Li3TlTiSe4 (Pnma) / ML-r²SCAN+rVV10 / isotope-pure κph at T = 300 K, averaged over directions (BTE, r2SCAN) 0.51 W m-1 K-1
orthorhombic Na2PdSe2 (sodium palladium selenide) (#36) / ML-r²SCAN+rVV10 / isotope-pure κph at T = 300 K, averaged over directions (BTE, r2SCAN) 1.84 W m-1 K-1
monoclinic Rb2Li2CeO4 (rubidium lithium cerium oxide) (#12), temperature: 300 / ML-DFT (r2SCAN) / isotope-pure κph at T = 300 K, averaged over directions (BTE, r2SCAN) 2.71 W m-1 K-1
tetragonal Fe2MgSnS4 (iron magnesium tin sulfide) (#121), at 300 kelvin / ML-DFT (r2SCAN) / monoisotopic lattice thermal conductivity 3.4 W m-1 K-1
triclinic MoO(SeO4) (#2), at 300 kelvin / ML-r²SCAN+U / monoisotopic lattice thermal conductivity 2.93 W m-1 K-1
cubic Zn8SiSe10S (#216), at 300 kelvin / ML-DFT (r2SCAN) / monoisotopic lattice thermal conductivity 6.7 W m-1 K-1
antifluorite Ca2Si, temperature: 300 / ML-DFT (r2SCAN) / isotope-pure κph at T = 300 K, averaged over directions (BTE, r2SCAN) 8.9 W m-1 K-1
orthorhombic TiGe2O6 (#58), temperature: 300 / ML-DFT (r2SCAN) / isotope-pure κph at T = 300 K, averaged over directions (BTE, r2SCAN) 15.1 W m-1 K-1